The ML-estimated polycrystalline Poisson's ratio of C7N3Ta4Ti6 is close to 0.22.